Output of a DFT surrogate for known or invented materials:

compound & symmetry & functional & remark & result \\
\hline
trigonal Y$_3$RhO$_2$ & P$\bar{3}$m1 & ML-r²SCAN & - & bulk modulus B 125 GPa \\
monoclinic SrGeI$_4$ & C2/m & ML-r²SCAN+rVV10 & - & formation enthalpy -1.11 eV atom⁻¹ \\
amorphous Mo73Ga27 oxide & - & ML-r²SCAN+rVV10 & a learned potential made the glass & ΔE$_f$ -2.22 eV atom⁻¹ \\
P42/mnm MoO2(101) on P63mc PbI2(0001) [4H polytype] & - & ML-r²SCAN+rVV10 & this method failed a lab check & interfacial work of separation 0.40 J/m² \\
amorphous B44C53Si3 at 2.987 g/cm³ & - & ML-r²SCAN+rVV10 & a learned potential made the glass & ΔE$_f$ 0.44 eV atom⁻¹ \\
tetragonal Ti$_4$Ga$_5$B$_{32}$As$_{15}$ & P$\bar{4}$m2 & ML-r²SCAN & - & shear modulus μ 115 GPa \\
amorphous Si$_{24.4}$Al$_{12}$O$_{57.2}$N$_{6.4}$ & - & ML-HSE06 & a learned potential made the glass & estimated E$_g$ (with band tails) 5.08 eV \\
CoRh2Se4 & C2/m & ML-HSE06 & - & estimated band gap 0.22 eV \\
Rh (100)/1L ZrNCl & - & ML-r²SCAN+rVV10 & - & unrelaxed W$_{sep}$ 0.54 J/m² \\
amorphous Zr59Y26H15 at 2.401 g/cm³ & - & ML-r²SCAN+rVV10 & a learned potential made the glass & ΔE$_f$ 0.03 eV atom⁻¹ \\
Al$_{0.8}$B$_{0.2}$O$_{1.5}$/Si interface & - & ML-r²SCAN with hybrid band edges & a learned potential made the glass; this method failed a lab check & conduction-band offset (Al$_{0.8}$B$_{0.2}$O$_{1.5}$ minus Si) 1.84 eV \\
triclinic C$_9$H$_{14}$ZnF$_3$O$_3$S & P$\bar{1}$ & ML-r²SCAN+rVV10 & - & conduction-band effective mass 7.1 m₀ \\